Surrogate-model predictions for possibly hypothetical materials (not calculations)

InRh₂Si [Cmcm]
functional: ML-DFT (r2SCAN)
intensity reflection coefficient at 633 nm: 48.3 %